# ML estimates for known or invented materials

β-Al1.5In0.5O3/β-Al0.5In0.25Ga1.25O3 on β-Ga2O3(010) | an ML model of a dielectric-dependent hybrid + SOC (remark: this method failed a lab check) | conduction-band offset (β-Al0.5In0.25Ga1.25O3 minus β-Al1.5In0.5O3): -0.58 eV
ZnAl3O5 in P63mc, no. 186 | ML-r2SCAN | ΔHf: -2.82 eV per atom
InGeAs in P63mc | ML-r2SCAN+rVV10 | ΔHf: -0.11 eV per atom
Bi3Zr electrode on HfO2 | ML-r2SCAN (remark: a learned potential made the glass) | W_sep (unrelaxed): 0.89 J/m2